These calculated values have been blurred a little, so none is exact.

The approximate hybrid DFT (HSE06) number for the segregation energy (from the interior of Ge) of GaAs on Ge(110) with Se incorporated on Ge sites at the interface (1.46 x 10^14 cm^-2) is -0.5 eV.
Estimated segregation energy (from the interior of GaP) for interstitial copper at the interface of GaP grown on (001)-oriented silicon (1.69 x 10^14 cm^-2) (approximate hybrid DFT (HSE06)): -0.62 eV.
The approximate DFT (r2SCAN) data give the segregation energy (from the interior of Ge) for Se in place of Ge at the interface of GaAs on Ge(001) (1.55×10¹⁴ per cm²) as -0.42 eV.
Modelling B replacing Ge or Si at the interface between Si$_{0.75}$Ge$_{0.25}$ and the Si(110) substrate (1.19 x 10^14 cm^-2) (remark: the alloy is an ordered stand-in) with approximate DFT (r2SCAN), one finds that the segregation energy (from the interior of Si0.75Ge0.25) is about 0.1 eV.
Evaluating the segregation energy (from the interior of GaAs) for interfacial Sn occupying Al or Ga lattice sites in the AlAs/GaAs(001) heterostructure (1.56 x 10^14 cm^-2) with approximate hybrid DFT (HSE06) gives about 0.00 eV.
Within approximate DFT (r2SCAN), the segregation energy (from the interior of Si) for Cu_i at the Ge/Si(001) heterointerface (0.84 x 10^14 cm^-2) (remark: another sort of site lies lower) comes to 0.01 eV.
Method: approximate DFT (r2SCAN); property: segregation energy (from the interior of In0.5Ga0.5P); structure: Cu as an interstitial at the interface of In0.5Ga0.5P on GaAs(001) (1.56×10¹⁴ per cm²); value: 0.07 eV.
